formula, symmetry, functional, heat of formation [eV per atom]
BiSb(PO4)2, No. 91, ML-r2SCAN+rVV10, -2.07